1. ordered YSn₁.₅Ge₀.₅Te₂As₃ [R-3m, No. 166]: ML-r2SCAN+rVV10 K_0 47.1 GPa
2. BaPtAu₄ [P6/mmm, No. 191]: ML-r²SCAN K_0 100 GPa
3. MoTa₄TiSi₄ [P4/m, No. 83]: ML-r²SCAN K_0 218 GPa
4. Zr₂Pd₄Pt [C2/m, No. 12]: ML-r²SCAN K_0 182 GPa
5. RuMo [P4/nmm, No. 129]: ML-GGA-PBEsol K_0 296 GPa
6. FeCo₃C₈ [Pm-3m, No. 221]: ML-r²SCAN K_0 272 GPa
7. Cu2ZnGeTe4 [R-3m]: ML-r²SCAN K_0 58 GPa
8. Rb₃V₂Br₉ [P6₃/mmc, No. 194]: ML-r2SCAN+U+rVV10 K_0 16.3 GPa
9. Zr₄Ta₂N₅ [P2/m, No. 10]: ML-r²SCAN K_0 255 GPa
10. Ac₃Ir₄In₄ [Fmmm, No. 69]: ML-r²SCAN K_0 95 GPa
11. CaTiSn₄Ir₂ [R-3m, No. 166]: ML-r²SCAN K_0 92 GPa
12. Zn₁₂ZrSi₅O₂₄ [P1, No. 1]: ML-r²SCAN K_0 108 GPa
13. Ru₃Ni₄Al₂ [P-3m1, No. 164]: ML-r²SCAN K_0 224 GPa
14. Cu₅Si₂Se₇ [C2, No. 5]: ML-r2SCAN+D4 K_0 74 GPa
15. Cs₄Rb₂CuGe₂O₈ [P4₂/mnm, No. 136]: ML-r²SCAN K_0 36.3 GPa
16. Zr₈Mn₇N₁₄ [R-3m, No. 166]: ML-r²SCAN K_0 198 GPa